Predictions of a model fitted to DFT for real and hypothetical materials (not first-principles results)

Task: estimate the ML-r²SCAN+rVV10 result for the 1L-PbI2/Ru(11-20) interface.
Answer: unrelaxed work of separation 1.76 J/m²